Estimated by a model fitted to DFT

Within estimated r2SCAN+rVV10, orthorhombic MgB4(101) on tetragonal PrOI(001) is found to have a work per unit area to separate the interface into two free surfaces of 0.4 J m⁻².

tetragonal Ti2N(210) on orthorhombic BaPdS2(110) was studied in estimated r2SCAN+rVV10 (remark: this method failed a lab check: work of separation), where its work per unit area to separate the interface into two free surfaces equals 2.6 J m⁻².

Within estimated r2SCAN+rVV10, orthorhombic CaTi2O4(010) on tetragonal ZnF2(110) (remark: this method failed a lab check: work of separation) is found to have a work per unit area to separate the interface into two free surfaces of 1.5 J m⁻².

Within estimated r2SCAN+rVV10, TiO2(100) [P42/mnm] on SiC(110) [F-43m] is found to have a work per unit area to separate the interface into two free surfaces of 1.6 J m⁻².

the AlF3(10−10)/Ca(111) interface was studied in estimated r2SCAN+rVV10 (remark: this method failed a lab check: a work of adhesion's change between two substrates), where its reversible work per unit area to separate the interface into two free surfaces equals 1.8 J m⁻².

F-43m ZnS(111)A on P-3m1 CaCd2P2(0001) was studied in estimated r2SCAN+rVV10, where its work per unit area to separate the interface into two free surfaces equals 0.5 J m⁻².

trigonal Ag2F(10-10) on tetragonal Ta3B2(111) was studied in estimated r2SCAN+rVV10, where its work per unit area to separate the interface into two free surfaces equals 3.5 J m⁻².

Within estimated r2SCAN+rVV10, Pnnm FeSe2(010) on R-3m CuInO2(01-12) is found to have a work per unit area to separate the interface into two free surfaces of 0.6 J m⁻².

Within estimated r2SCAN+rVV10, Fm-3m ThGe(100) on Fm-3m Xe(111) (remark: this method failed a lab check: work of separation) is found to have a work per unit area to separate the interface into two free surfaces of 0.2 J m⁻².

monoclinic Ni3Sn4(20-1) on cubic TbHg(100) was studied in estimated r2SCAN+rVV10, where its work per unit area to separate the interface into two free surfaces equals 3 J m⁻².

Within estimated r2SCAN+rVV10, orthorhombic Ta5B6(010) on orthorhombic TaB(010) is found to have a work per unit area to separate the interface into two free surfaces of 7.9 J m⁻².

Within estimated r2SCAN+rVV10, cubic Ag(110) on tetragonal NbAs(001) is found to have a work per unit area to separate the interface into two free surfaces of 2.7 J m⁻².

Pbam Y4C5(100) on P63mc ZnS(10-10) [4H polytype] was studied in estimated r2SCAN+rVV10 (remark: this method failed a lab check: work of separation), where its work per unit area to separate the interface into two free surfaces equals 1.8 J m⁻².

Within estimated r2SCAN+rVV10, tetragonal VNi3(112) on monoclinic TaAs2(10-1) is found to have a work per unit area to separate the interface into two free surfaces of 2.9 J m⁻².

the NbN(110)/Y(0001) interface was studied in estimated r2SCAN+rVV10 (remark: this method has passed no lab check, and failed one on pairs that react), where its reversible work per unit area to separate the interface into two free surfaces equals 3.9 J m⁻².

Within estimated r2SCAN+rVV10, I4/mmm Sr4P2O(001) on P-3m1 La2O3(0001) is found to have a work per unit area to separate the interface into two free surfaces of 0.8 J m⁻².